monoclinic Li<sub>4</sub>(OH)<sub>3</sub>I in P2<sub>1</sub>/m / ML-r²SCAN shifted to the HSE06 gap / direct absorption coefficient at 589 nm 0.0 per μm
Tl4CaI6 in Pbam / ML-r²SCAN shifted to the HSE06 gap with spin–orbit coupling / direct absorption coefficient at 589 nm 0.0 per μm